A fitted model's guesses (not calculations).

Formula & Symmetry & Case & Method & Remark & Result \\
\hline
Ba4HfBrN6 & P-4 & - & ML-r²SCAN & - & me* 4.6 m₀ \\
RbLiBa3Al6O12 & R-3m & - & ML-r²SCAN & - & predicted Eg 0.96 eV \\
MnV4O5 & Cmc21 & (110) facet, from the bulk band edges & ML-r²SCAN+U & - & IP 3.41 eV \\
TiVCP & P63mc & (10-11) facet & ML-GGA-PBEsol & - & workfunction 3.98 eV \\
CuScGeSe4 & I-4 & - & ML-r²SCAN+rVV10 & - & hole effective mass 1.96 m₀ \\
crystalline WN/HfSiO4 interface & - & - & ML-r²SCAN & a learned potential made the glass & rigid work of separation 1.38 J m-2 \\
Al0.875Ga0.125As0.875P0.125/ZnSe0.75S0.25 interface on a (001) GaAs substrate & - & - & ML-HSE06+SOC & this method failed a lab check & hole barrier from Al0.875Ga0.125As0.875P0.125 into ZnS0.25Se0.75 0.56 eV \\
K2CeY2Se6 & C2/m & - & ML-r²SCAN+rVV10 & - & hole effective mass 1.51 m₀ \\
V2BIr9Ru4 & C2/m & - & ML-r²SCAN & - & plasma frequency ωp 4.18 eV \\
Ni2Si on Ga2AsSb(110) & - & - & ML-r²SCAN & - & specific interface energy γi 1.19 J m-2 \\
Rb2SeS3 & P-1 & (010) facet & ML-r²SCAN+rVV10 & - & surface energy γ 0.24 J m-2 \\
In2GaP3 & I-4m2 & (116) facet, from the bulk band edges & ML-r²SCAN+rVV10 & - & IP 5.34 eV \\